BaNiRhCu [No. 160]
functional: ML-r2SCAN
remark: without LO-TO splitting
highest phonon wavenumber at q = 0 (without LO–TO splitting): 260 1/cm